ML estimates for known or invented materials (not simulated directly)

## LaPd5/ZnSe(001) Schottky contact
ML-r2SCAN with HSE06 band edges results
remark: this method failed a lab check
electron barrier: 0.94 eV

## BaSi/GaN(000-1) Schottky contact
ML-r2SCAN with HSE06 band edges results
remark: this method failed a lab check
electron barrier: 1.29 eV